Machine-learning estimates, not calculations

Compound  Method  Work of separation [J m-2]
cubic TiRu(111)/cubic TiC(100) stack  surrogate r2SCAN+rVV10  3.41
tetragonal Ta₂Si(101)/cubic TbHg(100) stack  surrogate r2SCAN+rVV10  2.99